Surrogate-model predictions

1. TaSb2 (20-1)/BaGeO3 (001) interface: ML-estimated r2SCAN+rVV10 (remark: this method failed a lab check: work of separation) work of separation 0.44 J/m²
2. HoRh (111)/PdHg (110) interface: ML-estimated r2SCAN+rVV10 work of separation 2.62 J/m²
3. CsAu (110)/SrAs (10-10) interface: ML-estimated r2SCAN+rVV10 work of separation 0.71 J/m²
4. MoSe2 (0001)/Bi2O2Te (101) interface: ML-estimated r2SCAN+rVV10 work of separation 0.35 J/m²
5. FeNi3 (111)/CaCO3 (0001) interface: ML-estimated r2SCAN+rVV10 (remark: this method failed a lab check: work of separation) work of separation 0.88 J/m²
6. HfSiO4 (100)/YPO4 (100) interface: ML-estimated r2SCAN+rVV10 work of separation 2.21 J/m²
7. Cr2O3 (01-12)/ScPO4 (110) interface: ML-estimated r2SCAN+rVV10 work of separation 0.99 J/m²
8. Imma Zn2SnO4(001) [spinel (100)] on Pbam Ca2SnO4(010): ML-estimated r2SCAN+rVV10 work of separation 3 J/m²
9. CoGa (111)/InP (111)B interface: ML-estimated r2SCAN+rVV10 (remark: this method failed a lab check: work of separation) work of separation 3.11 J/m²
10. Fm-3m Pt(100) on R-3m NaErS2(0001): ML-estimated r2SCAN+rVV10 (remark: this method failed a lab check: work of separation) work of separation 0.67 J/m²
11. HfMo2 (100)/IrSi (011) interface: ML-estimated r2SCAN+rVV10 work of separation 4.56 J/m²
12. Nb3B4 (001)/Pd2Si (11-21) interface: ML-estimated r2SCAN+rVV10 work of separation 3.75 J/m²
13. Zr2InN (10-10)/CaCrO4 (110) interface: ML-estimated r2SCAN+rVV10 (remark: this method failed a lab check: work of separation) work of separation 1.66 J/m²
14. V2AlC (0001)/Ag3Sn (021) interface: ML-estimated r2SCAN+rVV10 work of separation 3.44 J/m²
15. Pm (0001)/Ag3PS4 (010) interface: ML-estimated r2SCAN+rVV10 (remark: this method failed a lab check: work of separation) work of separation 2.74 J/m²
16. TiO2 (110) [P42/mnm]/BaZnOS (010) interface: ML-estimated r2SCAN+rVV10 work of separation 0.39 J/m²